Estimated by a model fitted to DFT

formula & space group & system & method & remark & result \\
\hline
4H-SiC & - & Mg_C substitution next to a P_Si substitution & ML-HSE06 & - & charge-neutral pair binding energy 3.41 eV \\
Hf0.5Zr0.5O2 in hafnia's polar orthorhombic form, with Hf and Zr in alternate (001) planes & - & tantalum at a hafnium site beside copper substituting for hafnium & ML-predicted HSE06 & - & binding energy (positive if they attract) (Cu_Hf(-3) + Ta_Hf(-3) → Cu_Hf–Ta_Hf(-6)) -0.77 eV \\
rhombohedral LaAlO3 & - & Sc on Al's site next to Sc on Al's site & estimated HSE06 & - & binding energy of the pair in charge state +2 0.19 eV \\
rutile GeO2 & - & interstitial Cl beside a V_Ge vacancy & ML-predicted HSE06 & - & fixed-charge binding energy for v_Ge(0) + Cl_i(+2) → v_Ge–Cl_i(+2) 3.19 eV \\
cubic Sc2O3 & Ia-3 & Mo_Sc-Te_O complex & surrogate HSE06 & shallow levels aren't counted & -2/-3 thermodynamic level below the CBM 0.11 eV \\
2H-MoS2 & P63/mmc & 1NN complex of the Mn interstitial with the Li-on-Mo substitution & surrogate HSE06 & - & neutral complex dissociation energy 4.02 eV \\
zircon-type ZrSiO4 & - & substitutional S on the O sublattice paired with a H atom at an interstitial site & surrogate HSE06 & - & pair binding energy (S_O(0) + H_i(-1) → S_O–H_i(-1)) 0.27 eV \\
wurtzite ZnO & - & first-neighbour pair formed by substitutional Al on the Zn site and the Be interstitial & ML-predicted HSE06 & - & binding energy of the complex formed via Al_Zn(+1) + Be_i(+2) + 2 e⁻ → Al_Zn–Be_i(+1) -0.94 eV \\
InGaZnO4 & P2/m & Y_Zn-Co_i pair, an ordered alloy & estimated HSE06 & shallow levels aren't counted & location of ε(+3/+2) above the valence band edge 1.49 eV \\
cubic GaSb & - & vacancy left by a missing Ga atom in the first coordination shell of B occupying one Ga site & ML-predicted HSE06 & - & binding energy when E_F lies at the valence band's top 0.08 eV \\
zinc-blende BN & - & single Ti atom replacing B with a vacancy on the N sublattice as its nearest neighbour & surrogate HSE06 & - & reaction energy gain for Ti_B(0) + v_N(-1) → Ti_B–v_N(-1) 5.08 eV \\
α-Al2O3 & - & complex of Li substituting for Al and Ti substituting for Al & surrogate HSE06 & - & complex binding energy with E_F at mid-gap 1.31 eV \\
anatase TiO2 & - & 1NN complex of Zr on the Ti sublattice with Cl substituting for O & ML-predicted HSE06 & - & energy lowering upon pairing, Cl_O(+1) + Zr_Ti(0) → Cl_O–Zr_Ti(+1) -0.19 eV \\
fcc Al & - & Te_Al + V_Al complex & ML-r2SCAN & - & energy barrier for diffusion (excluding formation) 1 eV \\
WSe2 & - & interstitial Ga atom [+1], bulk 2H & surrogate r2SCAN & - & migration barrier 1.43 eV \\
bixbyite In2O3 & Ia-3 & Mo replacing an In atom next to a Si atom occupying an In site & ML-HSE06 & - & fixed-charge binding energy (q = +4) -0.2 eV \\